# Machine-learning estimates for materials that may not exist (not simulated directly)

- Si3H4 (space group I-42d, tetragonal): ML-r²SCAN and HSE06 static dielectric constant ε0 5.47
- P63mc CdS(10-10) on Pmn21 Cu2ZnSiS4(010): ML-r²SCAN+rVV10 with HSE06 band edges Ev(CdS) - Ev(Cu2ZnSiS4) -0.64 eV
- W(110) on In2O3(110) (bixbyite structure): ML-r²SCAN+rVV10 with HSE06 band edges Schottky barrier height for electrons -0.57 eV
- amorphous La0.36Hf0.34Nb0.3Ox: ML-r²SCAN+rVV10 (remark: a learned potential made the glass) material density 6.72 g cm⁻³
- amorphous Si0.64Ba0.18La0.18Ox: ML-r²SCAN+rVV10 (remark: a learned potential made the glass) elastic modulus (E) 62 GPa
- β-Ga0.5Al1.5O3/β-Al1.25In0.25Ga0.5O3 interface, strained to β-Al1.5In0.25Ga0.25O3 (010): an ML model of a dielectric-dependent hybrid with spin–orbit coupling (remark: this method failed a lab check) Ev(β-Al1.5Ga0.5O3) - Ev(β-Al1.25In0.25Ga0.5O3) 0.00 eV
- LiMg2GaTe4 (space group Pc, monoclinic): ML-r²SCAN+rVV10 electron band mass 0.63 mₑ
- amorphous Si0.59B0.34Al0.07Ox: ML-r²SCAN+rVV10 (remark: a learned potential made the glass) material density 2.10 g cm⁻³
- Cd3SeS2 (space group Cmc21, orthorhombic), (100)-oriented surface: ML-DFT (r2SCAN) surface energy σ 0.37 J/m²
- CsCuMgF6 (space group Cm, monoclinic): ML-r²SCAN+U electron band mass 13.3 mₑ
- ZrIrSn (space group Amm2, orthorhombic), (100)-oriented surface: ML-DFT (r2SCAN) H adsorption energy (r2SCAN) -0.67 eV
- Ca6ZnGa5 (space group Cmmm, orthorhombic), single Ga ↔ Ca site swap, charge: 0: ML-DFT (r2SCAN) formation energy of a close antisite pair 1.64 eV
- Cs4OICl (space group I4mm, tetragonal): ML-r²SCAN+rVV10 formation energy from the elements -1.70 eV/atom
- stack with a mixed oxide of holmium (75%) and tellurium (25%) between amorphous SiO2 and amorphous HfO2: ML-DFT (r2SCAN) (remark: a learned potential made the glass; this method failed a lab check; the HfO2 is largely crystalline) ΔVt -0.391 V
- Ga2Rh9Au (space group Amm2, orthorhombic): ML-DFT (r2SCAN) formation energy from the elements -0.16 eV/atom
- CsMnInCl4 (space group P21/m, monoclinic): ML-r²SCAN+U+rVV10 and HSE06 static dielectric constant ε0 11.3